Rough figures, taken from calculations and perturbed at random.

When a C substitutional on Si next to an O vacancy defect in α-quartz silicon(IV) oxide (P3221, #154) is treated with approximate PBE0, the association energy ((C_Si–Vac_O)^- from C_Si^0 + Vac_O^-, positive = bound) is about 1.8 eV.
Approximate r²SCAN+rVV10 with HSE06 band edges puts the band offset VBM(KLaTe2) − VBM(Zr3GeO8) for Zr3GeO8 (101) [I-42m] covered by KLaTe2 (01-12) [R-3m] at 4.18 eV.
We consider O_i at the Si0.5Ge0.5/Si(111) heterointerface (1.95×10¹⁴ atoms/cm²) (remark: the alloy is an ordered stand-in), for which the approximate HSE segregation energy E_seg from the Si0.5Ge0.5 interior is about 0.11 eV.
Estimated energy change on moving the impurity from the main interface site to a substitutional site in the germanium interior for Tl substituting for Ge at the interface between GaAs and the Ge(001) substrate (1.55×10¹⁴ atoms/cm²) (approximate r²SCAN): 0.63 eV.
The predicted E(2+/0) - E_VBM for a C substitutional on Ga next to a Sn substitutional on Ga in wurtzite gallium mononitride, using approximate HSE, is about 1.6 eV.
The entry for O_i at the Si0.75Ge0.25/Si(110) heterointerface (1.19×10¹⁴ atoms/cm²) (remark: the alloy is an ordered stand-in) records the approximate r²SCAN site energy inside Si0.75Ge0.25 with respect to that inside Si as -0.2 eV.
Estimated E(4+/3+) - E_VBM for C on O's site in HfO2 (Pca21) (remark: the host may rearrange around C_O(+4)) (approximate r²SCAN): 1.62 eV.
The approximate HSE prediction for the E_CBM - E(−/2−) of a Si substitutional on Ga next to a Ga vacancy defect in zincblende gallium monoarsenide is 0.49 eV.
Q: What is the approximate HSE06 + spin-orbit coupling band offset VBM(AlP0.8125Sb0.1875) − VBM(GaAs) for the AlP0.8125Sb0.1875/gallium arsenide heterojunction on GaAs(001)? A: -0.48 eV.
The table lists the approximate r²SCAN+rVV10 with HSE06 band edges band offset CBM(BiITe) − CBM(MoSe2) for BiITe on MoSe2 as -0.65 eV.
For a Hf vacancy defect next to H in an interstitial position in HfZrO4 (hafnium zirconate) (Pc, #7, ordered alloy phase), approximate PBE0 gives the E(−/3−) - E_VBM as 2.1 eV.
We consider Zn0.3125Mg0.6875S/MgS on GaAs(001), for which the approximate HSE06 + spin-orbit coupling band offset VBM(Zn0.3125Mg0.6875S) − VBM(MgS) is about 0.37 eV.
Within the approximate r²SCAN approximation, the per-defect segregation energy for the rhodium Σ5(310) boundary with an interstitial carbon impurity at site #1 takes the value about -0.61 eV.
